ML estimates for possibly hypothetical materials (not simulated directly).

PbMg(SO$_{4}$)$_{2}$ in C2/m by ML-HSE06, on the structure from r²SCAN => electronic permittivity 2.81
AmTiO$_{3}$ in Pnma, neutral v$_{Ti}$ defect, Ti-rich growth conditions by ML-r²SCAN+U => formation energy 3.25 eV